Estimates from a network trained on simulations for real and hypothetical materials (not simulated directly):

When monoclinic Li$_{2}$Ga$_{2}$Se$_{3}$S (Cm, No. 8) is calculated with ML-r²SCAN, the longitudinal speed of sound is 4.08 km/s.
We ran ML-r²SCAN on orthorhombic intermetallic Y$_{2}$Ru (Pnma, No. 62) and found that its longitudinal speed of sound is 4.16 km/s.
We ran ML-r²SCAN on cubic intermetallic Na$_{3}$Ta$_{10}$Mo$_{9}$Au$_{12}$ (F$\bar{4}$3m, No. 216) and found that its longitudinal speed of sound is 4.17 km/s.
We ran ML-r²SCAN on Mg3Ir3Pd4Rh2 (P4/mmm) and found that its longitudinal speed of sound is 4.96 km/s.